| compound | space group | functional | elastic constant C66 [GPa] |
|---|---|---|---|
| Ir4NiV | #65 | ML-r²SCAN | 219.6 |
| Mo3Se4 | C2/m | ML-r²SCAN | 50.7 |
| PdNi6Mn2 | #12 | ML-r²SCAN | 123.9 |
| Zn2TiZr4SiO2 | #6 | ML-r²SCAN | 96.6 |
| Pd2RhMg2 | #12 | ML-r²SCAN | 67.8 |
| Al2Rh2La | #129 | ML-r²SCAN | 39.5 |
| PtPd2Ir5AgGa3 | #129 | ML-r²SCAN | 73.3 |
| Zn5Nb4Hf | #123 | ML-r²SCAN | 91.1 |
| Ru7Ag3Ni2La13 | #2 | ML-r²SCAN | 17.7 |
| Ni4TlW2Ta | #25 | ML-r²SCAN | 82.4 |
| C7H9Cl4Sr2NO | #2 | ML-r2SCAN+rVV10 | 9.6 |
| PtPdZr | #63 | ML-r²SCAN | 75.1 |
| CoRuB | #69 | ML-r²SCAN | 147.4 |
| Ti3CoIr2Ga2Mn | Amm2 | ML-r²SCAN | 93.6 |
| MgB2C2 | #64 | ML-r²SCAN | 144.5 |
| Au2PtZn6Mg4Dy2 | #8 | ML-r²SCAN | 39.4 |
| AuPt2MgSe6 | #65 | ML-r²SCAN | 27.9 |
| In2PtMg2 | #12 | ML-r²SCAN | 24.3 |
| Ga6NiCo5 | #65 | ML-r²SCAN | 71.4 |
| Au5Ag2NiZn10 | #127 | ML-r²SCAN | 36.5 |
| Te2Pt2WSe4 | C2/m | ML-r2SCAN+rVV10 | 20.6 |
| Mn3Sr4O10 | #64 | ML-r2SCAN+U | 59.4 |
| CuYKO3 | #12 | ML-r²SCAN | 71.7 |
| Mg15Zn2Ge3Au15 | #127 | ML-r²SCAN | 35.7 |